Predictions of a model fitted to DFT for real and hypothetical materials (not first-principles results).

Formula  Symmetry  Method  B_0 [GPa]
trigonal Sr2PtZn3Ge4  P-31m  ML-DFT-r2SCAN  71